All results below come from a machine-learned surrogate that estimates what the named method would give; none is a calculation or measurement. Some random noise has been added.

The ML-predicted r2SCAN value of the bulk-to-interface segregation energy for an interstitial Fe atom at the junction of amorphous In0.8Nb0.2O1.7 and Si(001) (remark: an idealized interface; a learned potential made the glass) is -0.62 eV.
Note that the ML-predicted HSE06 binding energy (neutral pair relative to its separate neutral parts, positive if bound) for Si with Sr on the Si sublattice sitting right next to Sc substituting for Si is about 2.7 eV.
For the overall cluster binding energy (all species neutral, positive when more stable than the fully separated parts) for a monovacancy with two Mg and one Se substituted in its first shell in Si (Fd-3m), the ML-predicted HSE06 value is 6.7 eV.
When a layer of Ni(111) on a substrate of SrMoO4(001) (scheelite structure) with 3.4 atoms/nm² of S sandwiched between them (remark: this method failed a lab check: a work of adhesion's change between two substrates) is treated with ML-predicted r2SCAN+rVV10, the relaxed work of separation (cost per unit area of detaching the film, with the impurity on the more favourable face) is about 0.40 J/m2.
The ML-predicted r2SCAN+rVV10 value of the relaxed work of separation (cost per unit area of detaching the film, with the impurity on the more favourable face) for the interface between TiN(001) and VB(111) (CrB structure) containing 6.7 atoms/nm² of Mg (remark: this method has passed no lab check, and failed one on pairs that react) is about 1.39 J/m2.
The binding energy that ML-predicted HSE06 assigns to substitutional As on the Ge site and the Au interstitial on neighbouring sites in germanium (remark: all defects neutral) is about 0.4 eV.
As for the defect in Ge made by adding the Cu_i defect to a dopant-vacancy complex of composition SbV, the trap binding energy (last interstitial only, all species neutral, positive if trapped) with ML-predicted HSE06 comes out at about 3.16 eV.
The ML-predicted HSE06 data give the interstitial detachment energy (cost of moving the added interstitial far from the cluster, all species neutral) for the complex formed when interstitial O joins a vacancy decorated with four Sn on adjacent substitutional sites in germanium as about 1.63 eV.
The ML-predicted HSE06 prediction for the neutral complex binding energy of As at a site normally held by O with interstitial H as its nearest neighbour in wurtzite ZnO is about 1.8 eV.
